Calculated results with some random noise added

approximate HSE06 predicts that W replacing a Hf atom beside La replacing a Zr atom in HfZrO4 (Pc) (an ordered alloy) has a stabilization energy of the pair in La_Zr(-1) + W_Hf(0) → La_Zr–W_Hf(-1) of 0.26 eV. approximate HSE06 predicts that the nearest-neighbour configuration of one Bi atom in place of a host Si atom and Ge occupying one Si site in silicon has a binding energy for E_F pinned at mid-gap of 0.24 eV. approximate HSE06 predicts that Ca in place of one Ga atom paired with Li at a Ga site in β-Ga2O3 (remark: the host may rearrange around Ca_Ga–Li_Ga(+1)) has a binding energy (positive if they attract) (Ca_Ga(0) + Li_Ga(+1) → Ca_Ga–Li_Ga(+1)) of 1.42 eV. approximate HSE06 gives the first-neighbour pair formed by the Li interstitial and N on the As sublattice in zinc-blende GaAs (remark: the host may rearrange around N_As–Li_i(-1)) a fixed-charge binding energy for N_As(0) + Li_i(+1) + 2 e⁻ → N_As–Li_i(-1) of 0.2 eV. approximate HSE06 predicts that B on Mg's site next to B on Mg's site in rock-salt MgO has a neutral-state association energy of 4.46 eV. approximate HSE06 gives a nearest-neighbor pair of a C_O substitution and carbon replacing an oxygen atom in monoclinic ZrO2 (remark: a level of C_O–C_O may be missing) a pair binding energy at total charge -2 of 2.61 eV. approximate HSE06 gives one Cu atom in an interstitial position as a nearest neighbour of one S atom in place of a host O atom in monoclinic HfO2 (remark: a level of S_O–Cu_i may be missing) a pair binding energy (S_O(+2) + Cu_i(+2) → S_O–Cu_i(+4)) of -0.21 eV. approximate HSE06 predicts that Mg on Al's site next to a vacancy of O in corundum (Al2O3) has a pair binding energy at total charge -1 of -0.22 eV. approximate HSE06 gives an interstitial O atom paired with Si substituting for In at nearest-neighbour distance in bixbyite In2O3 a binding energy (positive if they attract) (Si_In(+1) + O_i(+1) → Si_In–O_i(+2)) of 0.05 eV. approximate HSE06 gives the nearest-neighbour pair of the C-on-S substitution and H at an interstitial site in 2H-WS2 (P63/mmc) a binding energy (attraction positive) for C_S(-1) + H_i(0) → C_S–H_i(-1) of 4.11 eV. approximate HSE06 gives a nearest-neighbor pair of a vacancy on the Zn site and a vacancy on the O site in wurtzite ZnO a binding energy (positive if they attract) (between neutral defects) of 4.57 eV. approximate HSE06 predicts that the first-neighbour pair formed by substitutional Cl on the Se site and Cl on the Se sublattice in zinc-blende ZnSe (remark: the host may rearrange around Cl_Se–Cl_Se(0)) has a binding energy (positive if they attract) (Fermi level at the conduction band's bottom) of -0.06 eV. approximate HSE06 predicts that As substituting for C as a nearest neighbour of Si at a site normally held by C in diamond has a neutral complex dissociation energy of -1.67 eV. approximate HSE06 gives O on the Se site paired with Re at a W site in bulk 2H-WSe2 (remark: the donor level of Re_W is probably too deep) a binding energy (positive if they attract) (O_Se(0) + Re_W(-1) → O_Se–Re_W(-1)) of 0.09 eV. approximate HSE06 gives the P_Si-H_i complex in hafnon, HfSiO4 (remark: the host may rearrange around P_Si–H_i(-6); some electrons of P_Si–H_i(-6) may be the host's own; P_Si–H_i(-6) may not be converged; some electrons of P_Si(-5) may be the host's own; P_Si(-5) may not be converged) a binding energy for P_Si(-5) + H_i(-1) → P_Si–H_i(-6) of -0.38 eV. approximate HSE06 predicts that Mg substituting for Si next to Mg at a Si site in 4H-SiC (remark: Mg_Si–Mg_Si can rearrange into a lower defect) has a fixed-charge binding energy for Mg_Si(-1) + Mg_Si(0) → Mg_Si–Mg_Si(-1) of 0.18 eV.